Properties predicted by machine learning

Q: What does ML-r2SCAN+rVV10 give for P63mc CdSe(11-20) on P63/mmc Ti2GaC(0001) (remark: this method failed a lab check)?
A: The separation work is 2.87 J/m².

Q: What does ML-r2SCAN+rVV10 give for R-3m KHoS2(10-14) on P42/mnm SnO2(100) (remark: this method failed a lab check)?
A: The separation work is 0.76 J/m².

Q: What does ML-r2SCAN+rVV10 give for orthorhombic YSi (111)/rhombohedral MoS<sub>2</sub> (0001) (remark: this method failed a lab check)?
A: The separation work is 0.75 J/m².

Task: estimate the ML-r2SCAN+rVV10 result for Fm-3m ErAs(100) on P-3m1 Ag2BaS2(10-11) (remark: this method failed a lab check).
Answer: separation work 0.87 J/m²

Task: estimate the ML-r2SCAN+rVV10 result for R-3c GaF3(01-12) on R-3m CdCN2(01-12) (remark: this method failed a lab check).
Answer: separation work 0.72 J/m²

Task: estimate the ML-r2SCAN+rVV10 result for rhombohedral CuInO<sub>2</sub> (01-12)/rhombohedral SrZrN<sub>2</sub> (10-14) (remark: this method failed a lab check).
Answer: separation work 1.28 J/m²

Q: What does ML-r2SCAN+rVV10 give for P4/nmm LaOCl(001) on Pna21 ZnSiN2(100) (remark: this method failed a lab check)?
A: The separation work is 0.66 J/m².

Task: estimate the ML-r2SCAN+rVV10 result for cubic CaO (100)/hexagonal Ba<sub>4</sub>Ta<sub>2</sub>O<sub>9</sub> (0001) (remark: this method failed a lab check).
Answer: separation work 0.40 J/m²